Ga₀.₅₆₂₅In₀.₄₃₇₅As/GaP on a (001) Si₀.₅₉₃₇₅Ge₀.₄₀₆₂₅ substrate by ML-HSE06 with spin–orbit coupling (remark: this method failed a lab check) -> band offset VBM(In₀.₄₃₇₅Ga₀.₅₆₂₅As) − VBM(GaP) 0.63 eV
Ga₀.₉₃₇₅Al₀.₀₆₂₅Sb/In₀.₂₅Al₀.₃₇₅Ga₀.₃₇₅As on a (001) InAs substrate by ML-HSE06 with spin–orbit coupling (remark: this method failed a lab check) -> band offset VBM(Al₀.₀₆₂₅Ga₀.₉₃₇₅Sb) − VBM(In₀.₂₅Al₀.₃₇₅Ga₀.₃₇₅As) 0.53 eV
Zn₀.₃₁₂₅Cd₀.₂₅Mg₀.₄₃₇₅Se/Al₀.₁₈₇₅In₀.₈₁₂₅As on a (001) InAs substrate by ML-HSE06 with spin–orbit coupling (remark: this method failed a lab check) -> band offset VBM(Zn₀.₃₁₂₅Cd₀.₂₅Mg₀.₄₃₇₅Se) − VBM(In₀.₈₁₂₅Al₀.₁₈₇₅As) -1.01 eV
In₀.₀₆₂₅Al₀.₁₂₅Ga₀.₈₁₂₅N/Mg₀.₀₆₂₅Cd₀.₀₆₂₅Zn₀.₈₇₅O on a (0001) Cd₀.₂₅Zn₀.₇₅O substrate by ML-HSE06 with spin–orbit coupling (remark: this method failed a lab check) -> band offset VBM(In₀.₀₆₂₅Al₀.₁₂₅Ga₀.₈₁₂₅N) − VBM(Mg₀.₀₆₂₅Cd₀.₀₆₂₅Zn₀.₈₇₅O) 0.02 eV
GaP/GaP₀.₇₅As₀.₂₅ on a (001) ZnS₀.₈₁₂₅Te₀.₁₈₇₅ substrate by ML-HSE06 with spin–orbit coupling (remark: this method failed a lab check) -> band offset VBM(GaP) − VBM(GaAs₀.₂₅P₀.₇₅) -0.11 eV
Al₀.₉₃₇₅In₀.₀₆₂₅As/AlP₀.₇₅As₀.₂₅ on a (001) GaAs₀.₅₆₂₅P₀.₄₃₇₅ substrate by ML-HSE06 with spin–orbit coupling (remark: this method failed a lab check) -> band offset VBM(In₀.₀₆₂₅Al₀.₉₃₇₅As) − VBM(AlAs₀.₂₅P₀.₇₅) 0.51 eV
Ga₀.₆₂₅Al₀.₃₇₅As/Ga₀.₇₅Al₀.₂₅As on a (110) Ge substrate by ML-HSE06 with spin–orbit coupling (remark: this method failed a lab check) -> band offset VBM(Al₀.₃₇₅Ga₀.₆₂₅As) − VBM(Al₀.₂₅Ga₀.₇₅As) -0.07 eV
MgTe₀.₂₅Se₀.₇₅/Al₀.₁₈₇₅In₀.₈₁₂₅P on a (110) InP substrate by ML-HSE06 with spin–orbit coupling (remark: this method failed a lab check) -> band offset VBM(MgSe₀.₇₅Te₀.₂₅) − VBM(In₀.₈₁₂₅Al₀.₁₈₇₅P) -0.66 eV
Sn₀.₁₂₅Ge₀.₈₇₅/Ge₀.₁₈₇₅Si₀.₈₁₂₅ on a (001) Ti₀.₉₃₇₅Mg₀.₀₆₂₅ substrate by ML-HSE06 with spin–orbit coupling (remark: this method failed a lab check) -> band offset VBM(Ge₀.₈₇₅Sn₀.₁₂₅) − VBM(Si₀.₈₁₂₅Ge₀.₁₈₇₅) 0.83 eV
GaSb₀.₃₁₂₅As₀.₆₈₇₅/Al₀.₆₂₅In₀.₃₇₅As on a (110) InP substrate by ML-HSE06 with spin–orbit coupling (remark: this method failed a lab check) -> band offset VBM(GaAs₀.₆₈₇₅Sb₀.₃₁₂₅) − VBM(In₀.₃₇₅Al₀.₆₂₅As) 0.63 eV
ZnS0.125Te0.875/Si0.96875Sn0.03125 on GaAs0.625Sb0.375(110) by ML-HSE06 with spin–orbit coupling (remark: this method failed a lab check) -> band offset VBM(ZnS₀.₁₂₅Te₀.₈₇₅) − VBM(Si₀.₉₆₈₇₅Sn₀.₀₃₁₂₅) -0.11 eV
CdS/GaSb₀.₁₂₅As₀.₈₇₅ on a (110) GaAs substrate by ML-HSE06 with spin–orbit coupling (remark: this method failed a lab check) -> band offset VBM(CdS) − VBM(GaAs₀.₈₇₅Sb₀.₁₂₅) -1.54 eV